crystal & symmetry & theory & remark & result \\
\hline
PbTi₀.₅Sn₀.₅O₃/SrHfO₃ heterostructure, coherently strained to (001)-oriented YAl₀.₅Lu₀.₅O₃ & - & an ML model of a dielectric-dependent hybrid+SOC & this method failed a lab check & conduction band step from PbSn₀.₅Ti₀.₅O₃ to SrHfO₃ 2.15 eV \\
Au₃BaSi & R3m, no. 160 & ML-r²SCAN & - & plasma frequency 4.47 eV \\